ML-r²SCAN gives La7GdFe2Ag2O16 in P1, No. 1 (temperature: 300 K) a lattice thermal conductivity without isotope scattering of 1.8 W/mK. ML-r2SCAN+rVV10 predicts that CsRbCdSiO4 in Cm, No. 8 (temperature: 300) has a mean κ_lat at 300 K with no phonon–isotope scattering (r2SCAN phonon BTE) of 1.0 W/mK. ML-r²SCAN predicts that W13Mo3S31 in R3m has a mean κ_lat at 300 K with no phonon–isotope scattering (r2SCAN phonon BTE) of 75 W/mK. ML-r²SCAN predicts that Y4NS3Cl3 in P6_3mc, No. 186 (temperature: 300 K) has a lattice thermal conductivity without isotope scattering of 1.1 W/mK. ML-r2SCAN+rVV10 predicts that YCuSnS3 in Ama2 (at 300 K) has a lattice thermal conductivity without isotope scattering of 1.0 W/mK. ML-r²SCAN predicts that Ca3LaY2Ag3Sb6 in C2/c, No. 15 has a mean κ_lat at 300 K with no phonon–isotope scattering (r2SCAN phonon BTE) of 1.1 W/mK. ML-r2SCAN+rVV10 predicts that ZnAl31As31Po in P-1, No. 2 (temperature: 300) has a mean κ_lat at 300 K with no phonon–isotope scattering (r2SCAN phonon BTE) of 28 W/mK. ML-r2SCAN+rVV10 gives SeCdS2 in R3m (at 300 K) a lattice thermal conductivity without isotope scattering of 1.5 W/mK. ML-r²SCAN gives Gd2RuO5 in Pnma, No. 62 (temperature: 300 K) a lattice thermal conductivity without isotope scattering of 6 W/mK. ML-r²SCAN gives SrLuCuSeS2 in Cmcm, No. 63 (temperature: 300) a mean κ_lat at 300 K with no phonon–isotope scattering (r2SCAN phonon BTE) of 2.5 W/mK. ML-r2SCAN+rVV10 gives ordered Sn0.75Ge0.25Se in R3m, No. 160 (temperature: 300 K) a lattice thermal conductivity without isotope scattering of 1.6 W/mK. ML-r2SCAN+U gives NaBaMoF6 in P312, No. 149 (temperature: 300 K) a lattice thermal conductivity without isotope scattering of 1.5 W/mK.